# Learned estimates of DFT results for real and hypothetical materials (not first-principles results)

ML-DFT-r2SCAN run on Sc₄Ca₄O₁₁ (space group P1, triclinic) finished: ΔEf = -3.4 eV per atom
ML-r2SCAN with HSE06 band edges run on NbRh₃/Ge(110) Schottky contact (remark: this method failed a lab check) finished: n-type Schottky barrier height = 0.6 eV
ML-DFT-r2SCAN run on NiNb2O6 (space group P63), (11-20) surface finished: ionisation energy = 7.3 eV
ML-DFT-r2SCAN run on BeZrN2 (space group I41/amd) finished: me* = 0.3 m0
ML-r2SCAN+rVV10 run on a-Si₀.₈Zn₀.₁₇Al₀.₀₃O₁.₈₂ (remark: a learned potential made the glass) finished: gravimetric density = 2.6 g cm⁻³
ML-DFT-HSE06 run on BiSb7(PO4)8 (space group Cm) finished: estimated Eg = 4.9 eV
ML-DFT-r2SCAN run on W₂Si₂In₇ (space group C2/m, monoclinic) finished: ΔEf = 0.1 eV per atom
ML-DFT-r2SCAN run on vanadium monoboride (VB) (space group Pnma, orthorhombic), B–V antisite pair, charge: 0 finished: antisite pair formation energy (nearby sites) = 8.7 eV
ML-r2SCAN+rVV10 run on molybdenum sulfide selenide (MoSeS) (space group P6₃mc, hexagonal), neutral Mo-site vacancy (V_Mo), Mo-rich finished: defect formation enthalpy ΔHf = 6.6 eV
ML-r2SCAN+rVV10 with HSE06 band edges run on TaI₂Cl₂ (space group Immm, orthorhombic), interstitial Na (Naᵢ), in the growth environment that most promotes this defect (remark: further charges may be stable) finished: defect formation energy at mid-gap = 0.3 eV
ML-r2SCAN+rVV10 run on tetragonal BaMoO₄(001) on triclinic In₄Sn₃O₁₂(001) (remark: this method failed a lab check) finished: work of separation per unit area = 1.1 J m⁻²
ML-DFT-r2SCAN run on BiSn₆Ba₂ (space group P3̄m1, trigonal), (202̄1) face finished: γ_surf = 0.4 J m⁻²